Estimates for ideal, clean interfaces

Crystal	Functional	Remark	Work of separation per unit area [J/m²]
P3121 IrGe4(10-10) on I4/mcm Ta2Ni(101)	estimated r²SCAN+rVV10	-	4.28
monoclinic Pd7Se2(100)/rhombohedral Al2O3(01-12)	estimated r²SCAN+rVV10	this method failed a lab check: work of separation	1.12
cubic Mo3Si(111)/cubic K2PdCl6(111)	estimated r²SCAN+rVV10	this method failed a lab check: work of separation	2.2
orthorhombic V3B4(001)/B2 HoRh(100)	estimated r²SCAN+rVV10	-	4.64
cubic Ir(100)/orthorhombic Y3Ge5(001)	estimated r²SCAN+rVV10	-	4.47
tetragonal Hf3Si2(100)/tetragonal MoO2(100)	estimated r²SCAN+rVV10	-	2.99
C15 HfMo2(110)/monoclinic BiVO4(010)	estimated r²SCAN+rVV10	this method failed a lab check: work of separation	3
Fm-3m Pt(111) on P-3m1 NiTe2(0001)	estimated r²SCAN+rVV10	-	2.19
hexagonal Pt2Si3(10-10)/bcc V(100)	estimated r²SCAN+rVV10	-	4.2
Pnma NiSi(001) on Pm-3m Pd3Sn(110)	estimated r²SCAN+rVV10	-	3.67
cubic LaPt2(110)/tetragonal CuBSe2(101)	estimated r²SCAN+rVV10	this method failed a lab check: work of separation	1.94
orthorhombic Y4C5(010)/monoclinic Nb2Se(001)	estimated r²SCAN+rVV10	-	2.08